ML-r²SCAN gives the ZnTe(110)/Co$_{2}$Si interface an interfacial energy of 1.71 J/m².
ML-r²SCAN gives LaSi on β-Ga2O3(001) an interfacial energy of -3.31 J/m².
ML-r²SCAN predicts that Na on 4H-SiC(000-1) has an interfacial energy of 1.95 J/m².
ML-r²SCAN predicts that the InAs(001)/MgIn interface has an interfacial energy of 0.20 J/m².
ML-r²SCAN predicts that the Si(001)/Nb$_{6}$C$_{5}$ interface, with interfacial Sn has an interfacial energy of 1.35 J/m².
ML-r²SCAN gives the diamond(111)/PdGe interface an interfacial energy of 3.84 J/m².
ML-r²SCAN gives Mg2Er on β-Ga2O3(100) an interfacial energy of -5.80 J/m².
ML-r²SCAN gives the AlGaN$_{2}$(10$\bar{1}$0)/HfSi interface an interfacial energy of 1.02 J/m².
ML-r²SCAN gives the GaAs(110)/ScAu interface an interfacial energy of -0.03 J/m².
ML-r²SCAN gives the Si(111)/RhTe interface, with interfacial P an interfacial energy of -0.53 J/m².
ML-r²SCAN predicts that YIr on AlAs(001) has an interfacial energy of 0.01 J/m².
ML-r²SCAN gives the InAlAs$_{2}$(001)/Zr$_{5}$Pb$_{3}$ interface an interfacial energy of -0.35 J/m².
ML-r²SCAN gives the AlGaN$_{2}$(000$\bar{1}$)/PtSn interface an interfacial energy of 2.18 J/m².
ML-r²SCAN gives the 6H-SiC(000$\bar{1}$)/Be interface an interfacial energy of 2.06 J/m².
ML-r²SCAN predicts that the H-terminated diamond(110)/VCoSi interface has an interfacial energy of 1.78 J/m².
ML-r²SCAN predicts that TiNi2Ga on AlGaN2(0001) has an interfacial energy of 1.25 J/m².
ML-r²SCAN gives VPt on Si(001), with segregated P an interfacial energy of 0.30 J/m².
ML-r²SCAN gives the GaN(10$\bar{1}$0)/NbSi$_{2}$ interface an interfacial energy of 1.91 J/m².
ML-r²SCAN gives the AlGaAs$_{2}$(110)/Zr$_{2}$Pd interface an interfacial energy of -0.01 J/m².
ML-r²SCAN predicts that the BP(001)/Pt$_{7}$Cu interface has an interfacial energy of 0.23 J/m².
ML-r²SCAN predicts that the ZnS(110)/ZrGa interface has an interfacial energy of -0.38 J/m².
ML-r²SCAN gives the CdTe(001)/YAg interface an interfacial energy of -0.94 J/m².
ML-r²SCAN gives the ZnS(110)/ErAu$_{2}$ interface an interfacial energy of -0.24 J/m².
ML-r²SCAN predicts that IrSn on GaAs(110) has an interfacial energy of 0.77 J/m².
ML-r²SCAN predicts that NbH2 on GaSb(110) has an interfacial energy of 1.06 J/m².
ML-r²SCAN predicts that the Ga$_{2}$AsP(110)/Ta interface has an interfacial energy of 0.13 J/m².
ML-r²SCAN gives ScPd on ZnTe(001) an interfacial energy of 0.07 J/m².
ML-r²SCAN gives the SiGe(110)/RuB$_{2}$ interface an interfacial energy of 1.13 J/m².
ML-r²SCAN predicts that the Cd$_{2}$SeTe(001)/Mo interface has an interfacial energy of 1.35 J/m².
ML-r²SCAN gives the 3C-SiC(110)/HfGe$_{2}$ interface an interfacial energy of 1.99 J/m².
ML-r²SCAN predicts that the Si(001)/TiNi$_{2}$Ga interface, with interfacial Ge has an interfacial energy of 0.55 J/m².
ML-r²SCAN predicts that the GaN(000$\bar{1}$)/PdSn interface has an interfacial energy of 1.69 J/m².